P4/mmm TaRu(101) on Cmcm Sr3Sn2O7(100) was studied in ML-r2SCAN+rVV10 with HSE06 band edges (remark: this method failed a lab check), where its Schottky barrier Φ_n equals -0.22 eV.
Within ML-r2SCAN+rVV10 with HSE06 band edges, orthorhombic PtGe (101) on an orthorhombic SrGd₂O₄ (100) substrate (remark: this method failed a lab check; 4f levels left out) is found to have a Schottky barrier Φ_n of 2.80 eV.
Within ML-r2SCAN+rVV10 with HSE06 band edges, δ-Ni₂Si (001) on a perovskite YScO₃ (110) substrate (remark: this method failed a lab check) is found to have a Schottky barrier Φ_n of 2.72 eV.
Within ML-r2SCAN+rVV10 with HSE06 band edges, Pm-3m NiAl(110) on I41/a BaWO4(112), fit 3 (remark: this method failed a lab check) is found to have a Schottky barrier Φ_n of 1.60 eV.
orthorhombic Ni₃B (010) on a hexagonal Na₃As (101̄0) substrate was studied in ML-r2SCAN+rVV10 with HSE06 band edges (remark: this method failed a lab check), where its Schottky barrier Φ_n equals -0.23 eV.
Fm-3m ThN(100) on Pbcn CaNb2O6(110) was studied in ML-r2SCAN+rVV10 with HSE06 band edges (remark: this method failed a lab check), where its Schottky barrier Φ_n equals 0.64 eV.
Within ML-r2SCAN+rVV10 with HSE06 band edges, β-MoTe₂ (001) on a hexagonal AlN (112̄0) substrate (remark: this method failed a lab check) is found to have a Schottky barrier Φ_n of 3.69 eV.
hexagonal FeSn (101̄0) on a rhombohedral ZnSnO₃ (112̄0) substrate was studied in ML-r2SCAN+rVV10 with HSE06 band edges (remark: this method failed a lab check), where its Schottky barrier Φ_n equals -0.01 eV.